Surrogate-model predictions

Within surrogate HSE, a nearest-neighbor Al_Hf–O_i pair in monoclinic hafnium oxide (remark: shallow levels aren't counted) is found to have a (0/+1) charge transition level above the VBM of 1.38 eV.